{"compound": "ordered NaSn0.5Ge0.5I1.5Cl1.5", "space_group": "P21/m, monoclinic", "method": "ML-r²SCAN", "electronic permittivity": 4.19}
{"compound": "Al(TeO3)F", "space_group": "P21/c", "method": "ML-HSE", "electronic permittivity": 3.39}
{"compound": "LiSm20PaMnS42", "space_group": "Imma", "method": "ML-r²SCAN", "electronic permittivity": 7.29}
{"compound": "Ba16Hf3Mn12SiO48", "space_group": "P-1, triclinic", "method": "ML-r2SCAN+U and HSE06", "electronic permittivity": 4.69}
{"compound": "Bi3LaSe6", "space_group": "P21/m, monoclinic", "method": "ML-HSE", "electronic permittivity": 11.1}
{"compound": "Li4(OH)3Cl", "space_group": "P21/m, monoclinic", "method": "ML-r²SCAN", "electronic permittivity": 2.20}
{"compound": "Cs3Li3Lu4O9", "space_group": "P2/m, monoclinic", "method": "ML-HSE", "electronic permittivity": 3.43}
{"compound": "RaYb2CoO5", "space_group": "Immm", "method": "ML-r2SCAN+U+rVV10 and HSE06", "electronic permittivity": 4.31}
{"compound": "ordered Cs0.5Rb1.5CuCl4", "space_group": "P-1, triclinic", "method": "ML-HSE", "electronic permittivity": 2.79}
{"compound": "CuMoAs2O8", "space_group": "R3m, rhombohedral", "method": "ML-HSE", "electronic permittivity": 3.89}
{"compound": "HgGaTe", "space_group": "Pna21", "method": "ML-r2SCANh", "electronic permittivity": 13.5}
{"compound": "BaZnSiO4 (barium zinc orthosilicate)", "space_group": "Pna21, orthorhombic", "method": "ML-r²SCAN", "electronic permittivity by r2SCAN": 3.03}
{"compound": "Cu2Sr(PO4)2", "space_group": "P1, triclinic", "method": "ML-HSE", "electronic permittivity": 2.99}
{"compound": "LiAg2Te3W3O16", "space_group": "P1", "method": "ML-r²SCAN", "electronic permittivity by r2SCAN": 5.06}
{"compound": "ScGdO3", "space_group": "P21/m, monoclinic", "method": "ML-r²SCAN", "electronic permittivity": 3.88}
{"compound": "Sr8Ca7AuO16", "space_group": "Fmm2, orthorhombic", "method": "ML-r²SCAN", "electronic permittivity": 4.04}
{"compound": "Ba2NdNbO6", "space_group": "I4/m", "method": "ML-HSE", "electronic permittivity": 4.22}
{"compound": "Gd2Zr2O7 (gadolinium zirconate)", "space_group": "Amm2, orthorhombic", "method": "ML-HSE06, on the structure from r2SCAN", "electronic permittivity in HSE06": 4.19}
{"compound": "ordered Zr0.75Ti0.25O2", "space_group": "P-43m, cubic", "method": "ML-r²SCAN", "electronic permittivity by r2SCAN": 5.37}
{"compound": "LiSr3OsO6", "space_group": "C2", "method": "ML-HSE", "electronic permittivity": 3.97}
{"compound": "Ge2Sb2O7", "space_group": "C2/m", "method": "ML-r²SCAN", "electronic permittivity": 4.16}
{"compound": "ScGaO3", "space_group": "I-4m2, tetragonal", "method": "ML-r²SCAN", "electronic permittivity by r2SCAN": 3.99}
{"compound": "RbFe3(SeO3)2F6", "space_group": "P-3m1, trigonal", "method": "ML-r2SCAN+U and HSE06", "electronic permittivity": 2.94}
{"compound": "BaDy2Ga2TeSe6", "space_group": "P3m1, trigonal", "method": "ML-r2SCAN+rVV10 and HSE06", "electronic permittivity": 6.45}